Note: every value here is a machine-learned estimate of the named method's result; none was calculated or measured. Some random noise has been added.

According to estimated r2SCAN, the interface segregation energy for a single Zr interstitial where Lu meets Si(111) (remark: an idealized interface) equals -2.65 eV.
We consider an interstitial O atom where Pt3Si meets SiGe(001) (remark: an idealized interface), for which the estimated r2SCAN segregation energy per dopant atom is -0.5 eV.
For substitutional Te on the Si site where Sr5Ge3 (relaxed from COD 8101451) meets Si(110) (remark: an idealized interface), we find the estimated r2SCAN dopant segregation energy (positive if the dopant prefers the semiconductor interior to every interface site) to be -2.7 eV.
Q: What is the estimated r2SCAN bulk-to-interface segregation energy for one Ag atom in an interstitial position in the interfacial region of Y (hcp)/Si(110) (remark: an idealized interface)? A: about -3.1 eV.
